- CaYMg30O32 in P4/mmm, #123: ML-r²SCAN bulk modulus 160 GPa